Approximate values from a learned model for known or invented materials (not first-principles results):

[an ML model of a learned potential] Sb28Ge6Se47Te19 glass: density ρ = 5.15 g/cm³
[an ML model of a learned potential] amorphous Ge60Y40 oxide: density ρ = 4.30 g/cm³
[an ML model of a learned potential] amorphous Y39Ta31Si30 oxide: density ρ = 5.27 g/cm³
[an ML model of a learned potential] 56.2Al2O3–21.9SiO2–21.9MgO glass (mol%): density ρ = 2.80 g/cm³